{"compound": "LiSeO₃F", "space_group": "C2/m", "method": "ML-r2SCAN+rVV10", "effective mass of a hole (m*h) [mₑ]": 7.8}
{"compound": "CsRbSr₄Mo₂O₁₁", "space_group": "I4̄2m", "method": "ML-r2SCAN meta-GGA", "effective mass of a hole (m*h) [mₑ]": 5.8}
{"compound": "RbNiI₃", "space_group": "P6₃/mmc", "method": "ML-r2SCAN+U+rVV10", "effective mass of a hole (m*h) [mₑ]": 1.12}
{"compound": "AlSnSbO6", "space_group": "P42nm", "method": "ML-r2SCAN+U", "effective mass of a hole (m*h) [mₑ]": 1.50}
{"compound": "Mg2CrI6", "space_group": "C2/m", "method": "ML-r2SCAN+U+rVV10", "effective mass of a hole (m*h) [mₑ]": 2.38}
{"compound": "ZrV8Si2O19", "space_group": "Fddd", "method": "ML-r2SCAN+U", "effective mass of a hole (m*h) [mₑ]": 8.7}
{"compound": "AgLiSc2Se4", "space_group": "P-3m1", "method": "ML-r2SCAN meta-GGA", "effective mass of a hole (m*h) [mₑ]": 0.55}
{"compound": "As₁₀H₇BrN₂", "space_group": "P1̄", "method": "ML-r2SCAN+rVV10", "effective mass of a hole (m*h) [mₑ]": 2.25}
{"compound": "RbBiCo₂H₈", "space_group": "I422", "method": "ML-r2SCAN meta-GGA", "effective mass of a hole (m*h) [mₑ]": 3.03}
{"compound": "CoFeGaSe₄", "space_group": "P4₁22", "method": "ML-r2SCAN meta-GGA", "effective mass of a hole (m*h) [mₑ]": 2.29}
{"compound": "RbTmBr4", "space_group": "C2/c", "method": "ML-r2SCAN+rVV10", "effective mass of a hole (m*h) [mₑ]": 2.51}
{"compound": "BaB₂Se₄", "space_group": "Cccm", "method": "ML-r2SCAN meta-GGA", "effective mass of a hole (m*h) [mₑ]": 0.77}
{"compound": "Er2AtH3Br2", "space_group": "C2/m", "method": "ML-r2SCAN+rVV10", "effective mass of a hole (m*h) [mₑ]": 0.66}
{"compound": "Sr₂Sn(OH)₈", "space_group": "P2₁/c", "method": "ML-r2SCAN+rVV10", "effective mass of a hole (m*h) [mₑ]": 11.2}
{"compound": "NaICl₄", "space_group": "C2/c", "method": "ML-r2SCAN+rVV10", "effective mass of a hole (m*h) [mₑ]": 5.9}
{"compound": "Tb₂O₂Se", "space_group": "I4/mmm", "method": "ML-r2SCAN meta-GGA", "effective mass of a hole (m*h) [mₑ]": 0.62}
{"compound": "Y2MgTe4", "space_group": "R-3m", "method": "ML-r2SCAN+rVV10", "effective mass of a hole (m*h) [mₑ]": 0.70}
{"compound": "Na₂NiHfO₄", "space_group": "P2/m", "method": "ML-r2SCAN meta-GGA", "effective mass of a hole (m*h) [mₑ]": 2.61}
{"compound": "ordered SnAs₂Se₅.₂₅S₀.₇₅", "space_group": "Cc", "method": "ML-r2SCAN+rVV10", "effective mass of a hole (m*h) [mₑ]": 2.24}
{"compound": "MoPoI", "space_group": "F4̄3m", "method": "ML-r2SCAN meta-GGA", "effective mass of a hole (m*h) [mₑ]": 5.0}
{"compound": "Na6Pb3P4S16", "space_group": "R3m", "method": "ML-r2SCAN meta-GGA", "effective mass of a hole (m*h) [mₑ]": 2.42}
{"compound": "Bi24Ga7AlO48", "space_group": "P21", "method": "ML-r2SCAN meta-GGA", "effective mass of a hole (m*h) [mₑ]": 6.8}
{"compound": "Y3Ag4AlS8", "space_group": "C2/m", "method": "ML-r2SCAN+rVV10", "effective mass of a hole (m*h) [mₑ]": 0.72}
{"compound": "MnAl₂TiO₆", "space_group": "R3", "method": "ML-r2SCAN+U", "effective mass of a hole (m*h) [mₑ]": 9.1}
{"compound": "Mg3TeO6", "space_group": "Ia-3", "method": "ML-r2SCAN meta-GGA", "effective mass of a hole (m*h) [mₑ]": 5.8}
{"compound": "Cs₂VO(P₂O₇)", "space_group": "Pnma", "method": "ML-r2SCAN+U", "effective mass of a hole (m*h) [mₑ]": 21.0}
{"compound": "Hf3F10N10O", "space_group": "R3m", "method": "ML-r2SCAN+rVV10", "effective mass of a hole (m*h) [mₑ]": 15.8}
{"compound": "C₆H₈Cl₄N₄Pb", "space_group": "C2/c", "method": "ML-r2SCAN+rVV10", "effective mass of a hole (m*h) [mₑ]": 1.70}
{"compound": "BiMgZnInO₆", "space_group": "R3", "method": "ML-r2SCAN meta-GGA", "effective mass of a hole (m*h) [mₑ]": 4.5}
{"compound": "Bi₁₅Mg₃₂SbO₇₂", "space_group": "P3", "method": "ML-r2SCAN meta-GGA", "effective mass of a hole (m*h) [mₑ]": 13.9}
{"compound": "Sr₂CaO₃", "space_group": "P3̄m1", "method": "ML-r2SCAN+rVV10", "effective mass of a hole (m*h) [mₑ]": 1.69}
{"compound": "Na2Sr8SiMo3S10", "space_group": "Imma", "method": "ML-r2SCAN meta-GGA", "effective mass of a hole (m*h) [mₑ]": 1.72}